Output of a DFT surrogate:

Cu₂InAlSe₄ [I4̄] / ML-r²SCAN / static dielectric constant 10.9
Cu2MoO5 [Ibam] / ML-r²SCAN / static dielectric constant 8.5
LiAgHgI₄ [I4/m] / ML-r2SCAN+rVV10 / static dielectric constant 8.8
Ac₂Hf₂O₇ [Fd3̄m] / ML-PBEsol+U / static dielectric constant 27.6
RbCu₂VSe₂S₂ [Ama2] / ML-r2SCAN+rVV10 / static dielectric constant 8.7
Sc4Cr4Se9S3 [Cm] / ML-r2SCAN+rVV10 / static dielectric constant 18.1
Ga₂Te₅ [C2] / ML-r2SCANh / static dielectric constant 24.1
Ba2Ti6O11N2 [C2/m] / ML-r²SCAN / static dielectric constant 44.0
Ag2W2O7 [P-1] / ML-r²SCAN / static dielectric constant 14.0
cubic ZrV₂O₇ [Pa3̄] / ML-r2SCAN+U / static dielectric constant 17.1
ScMoO₃ [P6₄22] / ML-r2SCAN+U, with HSE06's ε∞ / static dielectric constant 14.4
K₂CuTiO₄ [P1̄] / ML-r2SCAN, with HSE06's ε∞ / static dielectric constant 8.8